| Crystal | Symmetry | Case | Functional | Formation energy [eV] |
|---|---|---|---|---|
| monoclinic La₃B₂As₅ | P2₁/c | neutral missing boron atom (VB), B-rich | ML-r2SCAN | 1.4 |